ML-r2SCAN gives Lu on Si(001), with segregated Pt a γ_int of -1.93 J/m2.

ML-r2SCAN predicts that LaPd3 on Cd2SeTe(001) has a γ_int of -0.23 J/m2.

ML-r2SCAN predicts that Ni4B3 on 6H-SiC(0001) has a γ_int of 1.68 J/m2.

ML-r2SCAN predicts that Zr3Au on top of indium arsenide (110) has a γ_int of -0.60 J/m2.